Learned estimates of DFT results for materials that may not exist.

Formula & Space group & System & Theory & Remark & Result \\
\hline
Zn2GaO2N & Cmc21 & - & ML-r2SCAN+rVV10 & - & bulk modulus 166 GPa \\
Dy3CuGeSe7 & P63 & iron substituting for copper & ML-DD-RSH-CAM & further charges may be stable; 4f levels left out & transition level above valence band (+1/0) 2.08 eV \\